{"compound": "Co₂GaGe", "space_group": "Fm3̄m", "method": "ML-r2SCAN meta-GGA", "imaginary part of the interband dielectric function at 2 eV": 16.4}